Machine-learning estimates, not calculations

1. TiSi(110) [Pnma] on top of BaAg5(0001) [P6/mmm]: ML-estimated r²SCAN+rVV10 ideal work of separation 1.91 J m⁻²
2. TbTe(100) [Fm-3m] on top of Cu15Si4(100) [I-43d]: ML-estimated r²SCAN+rVV10 ideal work of separation 1.56 J m⁻²
3. LaCu2(10-10) [P6/mmm] on top of Bi2O2Te(103) [I4/mmm]: ML-estimated r²SCAN+rVV10 (remark: this method failed a lab check: work of separation) ideal work of separation 1.91 J m⁻²
4. Pt2Si3(0001) [P63/mmc] on top of Si(111) [Fd-3m]: ML-estimated r²SCAN+rVV10 (remark: this method failed a lab check: work of separation) ideal work of separation 3.12 J m⁻²
5. GeO2(10-11) [P3121] on top of Rb2CaH4(001) [I4/mmm]: ML-estimated r²SCAN+rVV10 ideal work of separation 1.21 J m⁻²
6. ZrW2(100) [Fd-3m] on top of MnAs(10-10) [P63/mmc]: ML-estimated r²SCAN+rVV10 ideal work of separation 3.19 J m⁻²
7. Pb(110) [Fm-3m] on top of CaSb2O6(11-20) [P-31m]: ML-estimated r²SCAN+rVV10 (remark: this method failed a lab check: work of separation) ideal work of separation 1.16 J m⁻²
8. CdS(100) [F-43m] on top of FeAs2(101) [Pnnm]: ML-estimated r²SCAN+rVV10 ideal work of separation 1.24 J m⁻²
9. C2/m Hf2Te(001) on P63/mcm Hf5Si3(10-10): ML-estimated r²SCAN+rVV10 ideal work of separation 2.47 J m⁻²
10. Im-3m W(100) on P63/mmc Ti(10-10): ML-estimated r²SCAN+rVV10 ideal work of separation 5.7 J m⁻²
11. P-4m2 InGaSb2(001) [zincblende (100)] on Fm-3m SnF3(100): ML-estimated r²SCAN+rVV10 ideal work of separation 0.55 J m⁻²
12. Zr2Ni(101) [I4/mcm] on top of WSi2(001) [I4/mmm]: ML-estimated r²SCAN+rVV10 ideal work of separation 4.39 J m⁻²